crystal	theory	remark	energy of formation [eV atom⁻¹]
amorphous Si$_{0.22}$Te$_{0.68}$Se$_{0.1}$	ML-r2SCAN+D3	a learned potential made the glass	-0.01
amorphous As19Sb4Se51Te26	ML-r2SCAN+D3	a learned potential made the glass	0.02
amorphous Al51As28Mg21 oxide	ML-r2SCAN meta-GGA	a learned potential made the glass	-2.75
amorphous Ge$_{0.45}$Si$_{0.13}$Te$_{0.42}$	ML-r2SCAN+D3	a learned potential made the glass	0.08
amorphous Si$_{0.66}$Sr$_{0.34}$O$_{1.66}$	ML-r2SCAN meta-GGA	a learned potential made the glass	-3.07
amorphous Al$_{0.5}$Ta$_{0.24}$Y$_{0.14}$Si$_{0.12}$O$_{1.8}$	ML-r2SCAN meta-GGA	a learned potential made the glass	-3.16
amorphous SiMgO$_{x}$N$_{y}$ (Si:Mg = 89:11, O:N = 71:29)	ML-r2SCAN meta-GGA	a learned potential made the glass	-2.28
amorphous Ga$_{0.08}$Ge$_{0.55}$Se$_{0.37}$	ML-r2SCAN+D3	a learned potential made the glass	-0.12
amorphous SiAlYO$_{x}$N$_{y}$ (Si:Al:Y = 82:14:4, O:N = 60:40)	ML-r2SCAN meta-GGA	a learned potential made the glass	-2.13
amorphous Ga30As14S56	ML-r2SCAN+D3	a learned potential made the glass	-0.51
amorphous Si$_{0.59}$Ta$_{0.3}$Sc$_{0.11}$O$_{2.095}$	ML-r2SCAN meta-GGA	a learned potential made the glass	-2.99
amorphous SiLaTaO$_{x}$N$_{y}$ (Si:La:Ta = 92:5:3, O:N = 94:6)	ML-r2SCAN meta-GGA	a learned potential made the glass	-2.81
amorphous Ga$_{0.04}$Sb$_{0.09}$S$_{0.87}$	ML-r2SCAN+D3	a learned potential made the glass	-0.02
amorphous SiTiYO$_{x}$N$_{y}$ (Si:Ti:Y = 63:19:18, O:N = 70:30)	ML-r2SCAN meta-GGA	a learned potential made the glass	-2.50
amorphous Ge43Sb15Se8Te34	ML-r2SCAN+D3	a learned potential made the glass	0.05
amorphous Ge43Sb7As50	ML-r2SCAN+D3	a learned potential made the glass	-0.04